Ca3Y3ZnIn2 (P-6m2) was studied in ML-DFT (r2SCAN), where its shear modulus G equals 25.5 GPa.